Estimates for ideal, clean interfaces

TaB₂(101̄1) (P6/mmm) on a TaN(101̄0) (P6̄m2) substrate; ML-predicted r²SCAN+rVV10; work of separation per unit area: 2.29 J m⁻²